| Formula | Space group | Case | Theory | Remark | Result |
|---|---|---|---|---|---|
| CaNbSb2Mo | P4/nmm | - | ML-r2SCAN meta-GGA | - | plasma frequency 3.15 eV |
| Au in Al at 900 K | - | - | ML-r2SCAN meta-GGA | - | free energy of segregation to grain boundaries -0.43 eV |
| non-crystalline Si–Al–Sr–O (22.7 at.% Si, 8.1 at.% Al, 5.9 at.% Sr and 63.4 at.% O) | - | - | ML-r2SCAN meta-GGA | a learned potential made the glass | formation energy -3.05 eV/atom |
| Mn3Ge2As2P2Se6 | Cm | - | ML-rev-vdW-DF2 | - | formation energy -0.24 eV/atom |
| non-crystalline P–B–O–N (20.7 at.% P, 16.3 at.% B, 36.5 at.% O and 26.5 at.% N) | - | - | ML-r2SCAN+rVV10 | a learned potential made the glass | formation energy -1.69 eV/atom |
| Mg2Al2Se4S | P-3m1 | - | ML-r2SCAN meta-GGA | - | electronic permittivity by r2SCAN 5.22 |
| N-doped Mo at 700 K | - | - | ML-r2SCAN meta-GGA | - | free energy of segregation to grain boundaries -2.12 eV |
| AlGaAs2(100) [zincblende (110)] on a GaGeTe(0001) substrate | - | - | ML-r2SCAN+rVV10 with HSE06 band edges | - | valence offset (film less substrate) -0.59 eV |
| V2Pa14PuY2O45 | P-6c2 | - | ML-r2SCAN meta-GGA | - | estimated band gap 1.36 eV |
| AgBF5 | P4/n | O at the F position (OF) | ML-HSE06 hybrid DFT | further charges may be stable | transition level above valence band (0/-1) 2.33 eV |
| Pd2WTe6 | P-4m2 | - | ML-DFT-LDA | - | bulk modulus 38.1 GPa |
| MoGaCuO5 | Pbcn | - | ML-r2SCAN meta-GGA | - | estimated band gap 1.19 eV |
| non-crystalline Si–B–Al–O–N (22.2 at.% Si, 9.9 at.% B, 9 at.% Al, 31.2 at.% O and 27.7 at.% N) | - | - | ML-r2SCAN meta-GGA | a learned potential made the glass | static dielectric constant 6.42 |
| Cu2NaSi2 | I4/mmm | - | ML-r2SCAN meta-GGA | - | plasma frequency 6.14 eV |
| Tl2Mo3O12 | Cm | - | ML-r2SCAN+U | - | shear modulus 17.5 GPa |
| amorphous Mo64Zr23Ni13 | - | - | ML-r2SCAN meta-GGA | a learned potential made the glass | density 8.88 g/cm³ |